Estimates, from a fitted model

For each compound: ML-estimated band gap [electronvolts]; ML-estimated polycrystalline bulk modulus [GPa]
Mg3Tl2S4: 2.76 36.3
ZnSe0.05S0.95: 3.50 76
Ca3.55Y0.45Bi3: 0.41 40.8
Sb2Se1.11S1.89: 1.35 28.7
Gd2GaSbTe7: 0.51 39.8
Ag2BeSn0.1Ge0.9O4: 2.51 114
FeCdKHS3: 2.04 29.2
In0.83Ga0.17CuS2: 1.58 70